Estimates, from a fitted model

For each compound: ML-estimated Debye temperature [K]; ML-estimated formation enthalpy per atom [eV per atom]; ML-estimated total thermal conductivity [W/(m K)]; ML-estimated atomic volume Ω [Å³ per atom]; ML-estimated melting point [K]
Sr₂CuTe₀.₅₄W₀.₄₆O₆ = 396 -2.32 2.1 12.49 1800
PdV₂ = 374 -0.15 25 14.05 1700
Y7Cd2B12Ru16 = 387 -0.50 12 13.98 1900
B2GeNi = 548 -0.13 34 9.83 1300
V3FeS6 = 384 -1.01 2.7 16.16 1400
Au₀.₈B₀.₂ = 151 0.15 37 15.32 1000
Zr₀.₉₆Hf₀.₀₄As₁.₄Se₀.₅ = 352 -1.12 3.6 19.52 1800
Os₄LaEu₁₂ = 133 -0.12 1.5 33.4 1100
PbNi₂Gd = 212 -0.39 14 17.99 1400
Eu₂B₄Ru₅ = 347 -0.44 10 13.85 1900
Tb₂OsIn₂ = 225 -0.51 11 23.3 1600
Mg₂.₉₉Y₀.₀₁As₂ (space group P-3m1) = 319 -0.76 3.2 22.5 1600
DyIn6Sn6 = 189 -0.19 17 26.3 640
Nb₀.₄Mo₀.₆C₂ = 818 -0.18 43 9.59 2700
Ir₀.₉₀₇₅Cr₀.₃₀₂₅Te₂ = 208 -0.35 2.4 23.1 1400
BiZnK = 171 -0.36 2.1 32.1 910
Ca2CuTe0.93W0.07O6 = 468 -2.19 2.9 11.80 1700
LaRbI₃Cl = 123 -1.94 0.54 40.9 860
Zr₀.₇₇V₀.₂₃ = 201 -0.04 10 21.1 1600
Ru5P4 = 412 -0.57 10 13.52 1700
Fe₂Al₂Nb₆Ba = 317 -0.12 6.4 18.46 1600
Ga₈MgY₂ = 299 -0.47 22 19.16 1100
ReCaGe = 271 -0.38 4.1 20.7 1800
BiBeK = 219 -0.22 6.3 29.2 1000
Ta₂O = 373 -1.38 17 13.70 2600
Ca(Sb3Ru)4 = 269 -0.32 2.2 23.4 1400
NiBi₂BaO₅ (space group Immm) = 250 -1.68 1.4 15.60 1500
Sm2CoPtO6 = 359 -2.44 2.9 11.95 1900
Ti₀.₄₂Cu₂.₅₈ = 359 -0.04 32 12.43 1200
Rb2Ti2Sb2O = 172 -1.22 1.5 26.3 1300
Tb0.08Ca0.92Al2Ga2 = 337 -0.37 23 20.1 1100
GaGd₂YO₆ = 419 -3.48 3.3 13.62 2200